ML-r²SCAN+rVV10 gives SbAsO3 [P2_1/c] (300 K) a lattice thermal conductivity at a grain size of 100 nm of 1.91 W/m-K.

ML-r²SCAN gives SrAgScF6 [P4_2nm] a crystallographic density Dx of 3.92 g cm⁻³.

ML-r²SCAN predicts that V2InN [Pmmn] has a max. atomic-sphere spin moment ms of 1.12 μB.

ML-r²SCAN + spin-orbit coupling predicts that C3H6IO3Se2 [C2/c] has a spin-orbit-induced spin splitting in the conduction band of 0.0 meV.

ML-r²SCAN+rVV10 and r²SCAN gives Sr2ZnSbN [P2_1/m] a polaronic binding energy of a hole of 24.3 meV.

ML-r²SCAN predicts that ScZrIn2 [P4/mmm] has a reflectivity (633 nm) of 46.2 %.

ML-r²SCAN predicts that Ta4Nb3V8Zn3 [F-43m] has a modulus of elasticity of 170 GPa.

ML-r²SCAN gives Sr2Rh2O7 [R-3m] a position of the reflectivity dip of 543 nm.